# Approximate values from a learned model for possibly hypothetical materials (not simulated directly)

We ran ML-r²SCAN on the (100) surface of Cr5Zr2Te12 (C2/m) and found that its work function is 5.02 eV. We ran ML-HSE on the Ba2SrTeO6 (111) surface (Fm-3m) (from the bulk band edges) and found that its ionization energy is 3.85 eV. When a Cd-site vacancy in MgCdGe2As4 (I-4) (under the most favorable growth conditions for the defect) is calculated with ML-r2SCAN+rVV10 with HSE06 band edges (remark: further charges may be stable), the defect formation energy at mid-gap is 1.66 eV. When nickel containing dissolved manganese at 650 kelvin is calculated with ML-r²SCAN, the intergranular segregation free energy is -0.21 eV. When Au3SeF (P6_3/mmc) is calculated with ML-r2SCAN+rVV10, the plasma frequency ωp is 1.57 eV. When the BaMgZn3CoPd2 (001) surface (P-4m2) is calculated with ML-r²SCAN, the work function is 1.74 eV. When monolayer SnS2 on Fe(100) is calculated with ML-r2SCAN+rVV10 with HSE06 band edges (remark: this method failed a lab check), the n-type SBH is 0.61 eV. We ran ML-r2SCAN, from the Fermi surface on ordered Mg0.5Cd0.5 (Pmma) and found that its mean intraband plasma frequency is 6.93 eV. We ran ML-r²SCAN on (SiO2)0.75(Al2O3)0.25 glass (remark: a learned potential made the glass) and found that its predicted bandgap energy with band tails included is 4.69 eV. When Si0.91Mg0.09O0.62N0.86 glass is calculated with ML-r2SCAN+rVV10 (remark: a learned potential made the glass), the density (d) is 2.82 g/cm^3. We ran ML-r²SCAN on SrScPd2 (F-43m) and found that its plasma frequency ωp is 5.10 eV. When NiFe2O4(100) [spinel (110)] on a ZnAl2Te4(100) substrate is calculated with ML-r2SCAN+rVV10 with HSE06 band edges, the VBO (NiFe2O4 relative to ZnAl2Te4) is -1.05 eV. We ran ML-r2SCAN+rVV10 with HSE06 band edges on the VS2/monolayer PdS2 junction (remark: this method failed a lab check) and found that its n-type SBH is 1.44 eV. We ran ML-HSE on Ni4Hf3TiO12 (R3m) and found that its static dielectric constant κ is 16.6. When the Ca6MgZn2 (015) surface (Immm) is calculated with ML-r²SCAN, the surface energy γ is 0.60 J/m². When Hf6Ti2Si2Ge3 (Amm2) is calculated with ML-r²SCAN (remark: without LO-TO splitting), the top zone-centre optical mode is 374 cm^-1.